Values estimated by a neural network for known or invented materials

ML-DFT-HSE06 predicts that MnNa2O2(001) surface (C2/c) (from the bulk band edges) has an IP of 3.25 eV. ML-DD-RSH-CAM predicts that a K atom occupying a Ba lattice site in Ba5Ge2N6 (P212121) (remark: further charges may be stable) has a (0/−) CTL above the VBM of 0.82 eV. ML-DFT-r2SCAN gives La2Au5Sn3 (C2/c) an ωp of 2.93 eV. ML-DFT-r2SCAN gives Re2Sr13 (I4/m) a shear modulus of 8.3 GPa. ML-r2SCAN+rVV10 gives ThInCd2Te4 (I4/mmm) a ΔEf of -0.66 eV/atom. ML-DFT-r2SCAN gives BaRh2V4O14(001) surface (P-1) (from the bulk band edges) an IP of 5.81 eV. ML-DFT-r2SCAN predicts that PmNdF6 (P321) has an effective mass of a hole (m*h) of 5.0 m₀. ML-DFT-r2SCAN gives the interface between Cu3Se2 and InGaAs2(001) an interfacial energy of 0.30 J/m². ML-HSE06 + spin-orbit coupling gives an Al0.75Ga0.25As0.4375P0.5625/In0.125Al0.875As heterostructure, (001) orientation, at the in-plane lattice constant of In0.125Al0.875Sb (remark: this method failed a lab check) a valence band offset ΔEv (positive if lower in In0.125Al0.875As) of 0.04 eV. ML-r2SCAN+rVV10 predicts that SnCa7Te8 (R3m) has a K0 of 40.2 GPa. ML-HSE06 + spin-orbit coupling predicts that a Hg0.5Zn0.5S/AlAs heterostructure, (001) orientation, at the in-plane lattice constant of Si (remark: this method failed a lab check) has a valence band offset ΔEv (positive if lower in AlAs) of -0.61 eV. ML-r2SCAN+rVV10 gives amorphous Y75B13Zn12 oxide (remark: a learned potential made the glass) a formation energy of -3.47 eV/atom. ML-DFT-r2SCAN gives amorphous Si39Y26Ti21Mg14 oxide (remark: a learned potential made the glass) a predicted bandgap energy with band tails included of 3.38 eV. ML-DFT-r2SCAN gives Zn4Cu5(301) surface (I4/mmm) a γ_surf of 1.31 J/m². ML-r2SCAN+rVV10 predicts that Ba12P6SeS2(010) surface (Pcca) has an IP of 2.92 eV. ML-r2SCAN+rVV10 with HSE06 band edges gives the orthorhombic AlInN2(100) [wurtzite (11-20)]/cubic MgS(100) interface a valence band offset ΔEv (positive if lower in MgS) of 0.25 eV.